C20H20CuF6O4P [I-4] | ML-r2SCAN+rVV10 shifted to the HSE06 gap | optical absorption edge at 10 μm⁻¹ (direct transitions only): 5.22 eV
AlBeAsTe [P3m1] | ML-r2SCAN+rVV10 shifted to the HSE06 gap | optical absorption edge at 10 μm⁻¹ (direct transitions only): 3.80 eV
HgLiKS2 [Cmme] | ML-r2SCAN+rVV10 shifted to the HSE06 gap | optical absorption edge at 10 μm⁻¹ (direct transitions only): 3.98 eV
Ra2Cu2O5 [Pna21] | ML-r2SCAN+U shifted to the HSE06 gap | optical absorption edge at 10 μm⁻¹ (direct transitions only): 2.96 eV
Ca3Sc2Se6O18 [R-3c] | ML-r2SCAN shifted to the HSE06 gap | optical absorption edge at 10 μm⁻¹ (direct transitions only): 5.78 eV
AgHf2P3O12 [R-3c] | ML-r2SCAN shifted to the HSE06 gap | optical absorption edge at 10 μm⁻¹ (direct transitions only): 7.44 eV
LaKSe2 [R-3m] | ML-r2SCAN shifted to the HSE06 gap | optical absorption edge at 10 μm⁻¹ (direct transitions only): 3.49 eV
MoBiTiScO8 [P213] | ML-r2SCAN shifted to the HSE06 gap with spin–orbit coupling | optical absorption edge at 10 μm⁻¹ (direct transitions only): 4.03 eV